Q: What does ML-DFT (r2SCAN) give for the (310) facet of CaBi4O7 in No. 15?
A: The surface energy is 0.32 J m-2.

Q: What does ML-r²SCAN+rVV10 give for the (102) facet of cesium nitrate in No. 62?
A: The surface energy is 0.25 J m-2.